# Properties predicted by machine learning for materials that may not exist (not simulated directly)

Sr3Cu2Cd2P4 (P212121, No. 19) | ML-QSGW | predicted band gap: 1.33 eV
ZrGa on α-Ga2O3(0001) | ML-r2SCAN meta-GGA | interface energy: -1.93 J/m²
orthorhombic SrBi2Ta2O9(100)/rhombohedral La4Ti3O12(10-14) heterointerface | ML-r2SCAN+rVV10 with HSE06 band edges | valence offset (film less substrate): -0.17 eV
YZn in contact with ZnS(110) | ML-r2SCAN meta-GGA | interface energy: -1.65 J/m²
TbIrPb (P-62m), (11-20) surface | ML-BEEF-vdW, on RPBE's structures | adsorption energy of OH by BEEF-vdW: -1.39 eV
a-Se62Ga30Ge8 | ML-r2SCAN with HSE06's shift (remark: a learned potential made the glass; this method failed a lab check) | predicted Tauc gap: 1.59 eV
PdSi7O16 (C2), neutral O vacancy, O-rich | ML-r2SCAN meta-GGA | formation energy: 2.21 eV
In0.375Al0.625P0.9375Sb0.0625/Si on InAs(001) | ML-HSE06 with spin–orbit coupling (remark: this method failed a lab check) | electron barrier from the first layer into the second: -0.72 eV
SrY6TcGe8O28 (P1) | ML-r2SCAN meta-GGA | bulk modulus: 119 GPa
AmF2 (Pbca, No. 61), (100)-oriented surface | ML-r2SCAN+rVV10 | ionization energy: 2.47 eV
hexagonal AgCoO2(10-10)/cubic Ge(110) heterointerface, lattice match 2 | ML-r2SCAN+rVV10 with HSE06 band edges | valence offset (film less substrate): -1.67 eV
tetragonal NdSF(001)/cubic NbO(100) | ML-r2SCAN+rVV10 (remark: this method failed a lab check) | work of separation: 2.15 J/m²